ML-r2SCAN+rVV10 gives P4/nmm LaOBr(001) on P4/mmm MnPt(001) (remark: this method failed a lab check) a work of separation of 0.68 J m-2. ML-r²SCAN gives Mg and K on each other's sites in K4MgBi2 (P1) (charge: 0) a formation energy of a pair of neighbouring anti-site defects of 0.84 eV. ML-r²SCAN predicts that orthorhombic ordered Hf0.5Ti0.5Au3 (Pmm2) has a shear modulus μ of 50 GPa. ML-r2SCAN+rVV10 gives a Zn(0001) coating on W-ended WC(0001) (remark: this method failed a lab check) a work of separation of 3.11 J m-2.